Surrogate-model predictions

surrogate hybrid DFT (HSE06) predicts that vacancy-mediated Te diffusion on the O sublattice in rutile tin(IV) oxide (#136) (neutral charge state) has a migration barrier of 3.32 eV.

ML-predicted hybrid DFT (HSE06) gives O_i–Ti_Al in w-aluminium nitride a pair binding energy (positive = bound) for EF at midgap of 1.41 eV.